Surrogate-model predictions

* 4H-carborundum, Zr_Si-B_C complex: ML-HSE06 binding energy of the complex ((B_C–Zr_Si) (q = 0) formed from B_C (q = 0) + Zr_Si (q = 0), positive if bound) 0.49 eV
* monoclinic hafnium dioxide, Fe_i-Ni_Hf complex: surrogate HSE06 binding energy of the complex (neutral defects, positive if bound) 4.84 eV
* ordered Hf0.5Zr0.5O2 (Pc), V_Hf-N_O complex, long-range-ordered alloy: ML-HSE06 binding energy of the complex ((N_O–V_Hf) (q = -2) formed from N_O (q = -1) + V_Hf (q = -1), positive if bound) 2.58 eV
* α-aluminium oxide (R-3c), Cr_i-Ge_Al complex: ML-predicted HSE06 binding energy of the complex ((Ge_Al–Cr_i) (q = 0) formed from Ge_Al (q = -1) + Cr_i (q = +1), positive if bound) 1.57 eV
* 2H-aluminium nitride, Nb_Al-Mo_Al complex: estimated HSE06 binding energy of the complex ((Mo_Al–Nb_Al) (q = +3) formed from Mo_Al (q = +1) + Nb_Al (q = +2), positive if bound) -0.75 eV
* hexagonal gallium mononitride, C_i-V_Ga complex: estimated HSE06 binding energy of the complex (neutral defects, positive if bound) 5.61 eV